Estimates only: a machine-learned model predicted what each named method would give, and no value below is a calculation or measurement. Some random noise has been added.

Our surrogate r²SCAN+rVV10 estimate of the relaxed work of adhesion for Ti-terminated 211 MAX-structured Ti2AlN(0001) coated with Bi(0001), with magnesium at a coverage of 1.14 ML at the boundary (remark: this method has passed no lab check, and failed one on pairs that react) is 1.8 J m⁻².
For the Au(111)/bixbyite-structured Sc2O3(110) interface after the addition of oxygen at 8.8 atoms per nm² (remark: not checked against measurements), the separation energy per unit area (after relaxation, impurity kept on the side that minimizes the energy) expected from surrogate r2SCAN is about 1.23 J m⁻².
What does surrogate r²SCAN+rVV10 give for the relaxed work of separation of the Pb(111)/rock salt-structured MgO(110) junction incorporating fluorine at a coverage of 0.43 ML (remark: this method failed a lab check: a work of adhesion's change between two substrates)? 2.0 J m⁻².
Going by surrogate r2SCAN, the relaxed work of adhesion for ZrO2(101) (tetragonal zirconia type) covered first with sulfur at 4.4 atoms per nm² and then with Co(0001) (remark: not checked against measurements) should be about 0.16 J m⁻².
The surrogate r2SCAN functional places the film-substrate work of separation (including relaxation, with the impurity remaining on the surface where it is more stable) for bixbyite-structured Sc2O3(110) covered first with 8.8 atoms/nm² of nitrogen and then with W(110) (remark: not checked against measurements) at about 1.2 J m⁻².
Note that the surrogate r²SCAN+rVV10 relaxed work of separation for the In(101)/Nb-terminated aluminium diboride-structured NbB2(0001) interface with 9.3e14 atoms/cm² of chlorine (remark: this method has passed no lab check, and failed one on pairs that react) is about 0.44 J m⁻².
This section concerns the Ir(111)/A-type sesquioxide-structured La2O3(0001) interface after the addition of aluminum at 1/3 monolayer coverage (remark: this method failed a lab check: a work of adhesion's change between two substrates), whose interfacial work of separation (both surfaces relaxed, impurity retained by the one that binds it more strongly) in surrogate r²SCAN+rVV10 is 2.1 J m⁻².
The relaxed separation energy per unit area that surrogate r²SCAN+rVV10 assigns to Na(110) in contact with TaN-terminated TaN(0001) (ε-TaN type) across an interface containing 1.4e15 nitrogen atoms per square centimetre (remark: this method has passed no lab check, and failed one on pairs that react) is 0.39 J m⁻².
Surrogate r²SCAN+rVV10 predicts the work of separation after relaxation for a film of Sr(111) on N-terminated ε-Fe2N-structured Ta2N(-12-11) with 5.9 atoms of hydrogen per square nanometre at the interface (remark: this method has passed no lab check, and failed one on pairs that react) to be about 1.7 J m⁻².
